According to ML-r2SCAN meta-GGA, the (101̄4) surface of Nb₁₁In₅O₃₀ (R3m, no. 160) (from the bulk band edges) has an ionization potential of 5.58 eV.

At the ML-r2SCAN meta-GGA level, the (201) surface of Ba3Nb5O14N (Cm) (from the bulk band edges) shows an ionization potential of 5.58 eV.

According to ML-HSE06 hybrid DFT, the (101̄1) surface of V₃LaSrO₁₁ (P3̄1m, no. 162) (from the bulk band edges) has an ionization potential of 8.51 eV.

At the ML-HSE06 hybrid DFT level, the (101) surface of AgSrTeF (P4/nmm, no. 129) (from the bulk band edges) shows an ionization potential of 4.46 eV.

According to ML-HSE06 hybrid DFT, the (110) surface of UCdBa₂O₆ (Fm3̄m, no. 225) (from the bulk band edges) has an ionization potential of 6.58 eV.

According to ML-HSE06 hybrid DFT, the (0001) surface of MoCa₃O₆ (R3̄, no. 148) (from the bulk band edges) has an ionization potential of 5.67 eV.

At the ML-r2SCAN+U level, the (001) surface of NiAsPO₆ (C2/c, no. 15) (from the bulk band edges) shows an ionization potential of 7.34 eV.

According to ML-r2SCAN+rVV10, the (131) surface of HgNa₂Se₂ (C2/m, no. 12) (from the bulk band edges) has an ionization potential of 5.19 eV.

At the ML-r2SCAN+rVV10 level, the (100) surface of Li7VAs4 (C2/c) (from the bulk band edges) shows an ionization potential of 3.82 eV.

At the ML-r2SCAN meta-GGA level, the (101̄1) surface of SiGeAs₄S₁₀ (P3₂21, no. 154) (from the bulk band edges) shows an ionization potential of 6.17 eV.

According to ML-HSE06 hybrid DFT, the (110) surface of MgAg₂GeSe₄ (Pmn2₁, no. 31) (from the bulk band edges) has an ionization potential of 5.85 eV.

According to ML-HSE06 hybrid DFT, the (112̄0) surface of SrC₂O₂N₂ (strontium cyanate) (R3c, no. 161) (from the bulk band edges) has an ionization potential of 6.10 eV.

According to ML-HSE06 hybrid DFT, the (011) surface of SnO (tin monoxide) (Pnma, no. 62) (from the bulk band edges) has an ionization potential of 5.15 eV.

At the ML-HSE06 hybrid DFT level, the (001) surface of PdPo7O16 (P1) (from the bulk band edges) shows an ionization potential of 6.40 eV.

According to ML-r2SCAN+U, the (100) surface of B2O3 (Pbcn) (from the bulk band edges) has an ionization potential of 8.77 eV.

At the ML-r2SCAN meta-GGA level, the (010) surface of InCd₃CuS₅ (P1, no. 1) (from the bulk band edges) shows an ionization potential of 5.40 eV.